Neural-network predictions for known or invented materials (not simulated directly).

TlBiSn₆Te₈ (Fm3̄m) was studied in ML-r²SCAN and r²SCAN+rVV10, where its static dielectric constant κ equals 191.

ordered CaTe₀.₇₅Se₀.₂₅ (P2/c) was studied in ML-r²SCAN and r²SCAN+rVV10, where its static dielectric constant κ equals 11.6.

ZrFeCu2Si2O8 (C2/m) was studied in ML-r²SCAN+U and HSE06, where its static dielectric constant κ equals 11.1.

AcLa₃Hf₂O₁₀ (Pmn2₁) was studied in ML-hybrid DFT (HSE06), where its static dielectric constant κ equals 30.1.